Formula, Symmetry, Method, Reflectivity at 633 nm [%]
ordered Ba0.5Sr0.5Ir2, #216, ML-r²SCAN, 71.8